Calculated results with some random noise added

compound; system; theory; pair binding energy (EF = Ev + Eg/2, energy released on pairing) [eV]
ferroelectric orthorhombic HfO2; N_O–N_O pair; approximate hybrid DFT (HSE06); -0.08